Estimates, from a fitted model

For each compound: ML-estimated atomic volume [Å³]; ML-estimated elastic modulus E [GPa]; ML-estimated melting temperature [K]; ML-estimated highest phonon frequency [THz]
Mn3Ru: 13.17, 204, 1576, 7.84
MoPt3: 14.88, 322, 1954, 5.69
CH2As3N2Cl11: 23.2, 12.0, 296, 54.5
BaNiO6Sb: 14.32, 104, 1470, 20.9
Co2GaLa: 18.12, 91, 1386, 8.05
SnH14C4Cl4O2 (P21/c): 12.49, 11.1, 296, 93.2
Yb8HfBr4O2: 24.8, 67, 1428, 8.64
C5Cl2MnNO5: 17.53, 23.5, 647, 61.7